Every entry in this file is a machine-learned estimate of what the listed functional would return, not a calculated or measured result. Some random noise has been added.

Using ML-HSE06, we find that the defect-pair binding energy (all species neutral, positive for attraction) for the 1NN complex of the P-on-C substitution with one Zr atom in place of a host C atom in diamond is 0.43 eV.
ML-r2SCAN+rVV10 predicts the relaxed film-substrate work of separation for Pt(001) on Pd2Si(11-21) (Fe2P structure) with Mn at a coverage of 1/2 ML where the two meet (remark: this method has passed no lab check, and failed one on pairs that react) to be 3.3 J/m2.
We consider a vacant site bordered by one Sn and one Zn in substitutional positions in Si (remark: all defects neutral), for which the ML-HSE06 overall binding energy is 3.2 eV.
When a substitutional Ga atom at the plane of contact between amorphous Sn0.6Zn0.4O1.6 and Si(001) (remark: an idealized interface; a learned potential made the glass) is treated with ML-r2SCAN, the segregation energy is -0.78 eV.
For an extra Hf atom between lattice sites attached to a vacant site bordered by one N in substitutional positions in germanium, the ML-HSE06 sequential binding energy (energy with which the preformed neutral cluster holds one further neutral interstitial) is 5.3 eV.
